ML-r2SCAN meta-GGA predicts that non-crystalline Si–Y–Mg–O–N (22.6 at.% Si, 13.9 at.% Y, 3.2 at.% Mg, 42.2 at.% O and 18.1 at.% N) (remark: a learned potential made the glass) has an εs of 11.3.
ML-r2SCAN meta-GGA predicts that non-crystalline Ti22.3Ge6.5Y5.5O65.8 (remark: a learned potential made the glass) has an εs of 21.6.
ML-r2SCAN meta-GGA gives non-crystalline Hf–Zr–Al–O–N (25.7 at.% Hf, 9.3 at.% Zr, 2.2 at.% Al, 41.4 at.% O and 21.3 at.% N) (remark: a learned potential made the glass) an εs of 23.9.
ML-r2SCAN meta-GGA predicts that non-crystalline TiAsTeS (atomic ratio Ti:As:Te:S = 50:19:21:10) (remark: a learned potential made the glass) has an εs of 19.4.
ML-r2SCAN meta-GGA predicts that non-crystalline Ca32.8Si7.4Ta3.5O56.3 (remark: a learned potential made the glass) has an εs of 12.7.
ML-r2SCAN meta-GGA predicts that amorphous Ta39Ti34Ba27 oxide (remark: a learned potential made the glass) has an εs of 18.6.
ML-r2SCAN meta-GGA predicts that non-crystalline BaFeN (atomic ratio Ba:Fe:N = 86:5:9, ρ = 2.378 g/cm³) (remark: a learned potential made the glass) has an εs of 15.9.
ML-r2SCAN meta-GGA predicts that amorphous Mo61Hf39 oxide (remark: a learned potential made the glass) has an εs of 13.4.
ML-r2SCAN meta-GGA gives non-crystalline Si–La–Ta–O–N (23.1 at.% Si, 7.4 at.% La, 5 at.% Ta, 54.2 at.% O and 10.3 at.% N) (remark: a learned potential made the glass) an εs of 10.2.
ML-r2SCAN meta-GGA predicts that non-crystalline Zr15.7Hf10.4Al8.7O65.2 (remark: a learned potential made the glass) has an εs of 18.8.
ML-r2SCAN meta-GGA gives non-crystalline ZrSeS (atomic ratio Zr:Se:S = 12:12:76) (remark: a learned potential made the glass) an εs of 7.7.
ML-r2SCAN meta-GGA gives non-crystalline Si21.5Ta6.3P3.8O68.4 (remark: a learned potential made the glass) an εs of 5.57.
ML-r2SCAN meta-GGA predicts that amorphous Ge25Te63S12 (remark: a learned potential made the glass) has an εs of 23.2.
ML-r2SCAN meta-GGA predicts that non-crystalline Sn20.4Zn8.9In4.4Zr3.3O63 (remark: a learned potential made the glass) has an εs of 15.6.
ML-r2SCAN meta-GGA gives non-crystalline P–B–O–N (21.3 at.% P, 15.4 at.% B, 36.7 at.% O and 26.6 at.% N) (remark: a learned potential made the glass) an εs of 5.37.
ML-r2SCAN meta-GGA gives non-crystalline Al–B–O–N (28.4 at.% Al, 16 at.% B, 34 at.% O and 21.7 at.% N) (remark: a learned potential made the glass) an εs of 7.8.
ML-r2SCAN meta-GGA gives non-crystalline Si29.1Sr6.4O64.5 (remark: a learned potential made the glass) an εs of 5.68.
ML-r2SCAN meta-GGA gives non-crystalline Y–Sc–O–N (28.8 at.% Y, 15.5 at.% Sc, 34 at.% O and 21.7 at.% N) (remark: a learned potential made the glass) an εs of 21.7.
ML-r2SCAN meta-GGA gives amorphous Si41Ba36Ni23 oxynitride with 24% N (remark: a learned potential made the glass) an εs of 11.7.
ML-r2SCAN meta-GGA predicts that non-crystalline Zr–Al–Si–B–O–N (13.4 at.% Zr, 9.8 at.% Al, 10.2 at.% Si, 5.9 at.% B, 40.7 at.% O and 20 at.% N) (remark: a learned potential made the glass) has an εs of 12.7.
ML-r2SCAN meta-GGA gives non-crystalline GaGeSe (atomic ratio Ga:Ge:Se = 28:26:46) (remark: a learned potential made the glass) an εs of 16.0.
ML-r2SCAN meta-GGA gives non-crystalline SbSeS (atomic ratio Sb:Se:S = 30:33:37) (remark: a learned potential made the glass) an εs of 19.6.
ML-r2SCAN meta-GGA gives non-crystalline In17.3Si9.9Sn5.3W2.8O64.7 (remark: a learned potential made the glass) an εs of 11.8.
ML-r2SCAN meta-GGA gives non-crystalline Si25.2Al5.6B4.2O65 (remark: a learned potential made the glass) an εs of 4.09.